Machine-learning estimates, not calculations

crystal & case & functional & defect-pair binding energy for N_C(+1) + Ni_i(0) → N_C–Ni_i(+1) [eV] \\
\hline
diamond & nearest-neighbour pair of substitutional N on the C site and one Ni atom in an interstitial position & ML-HSE06 & 0.85 \\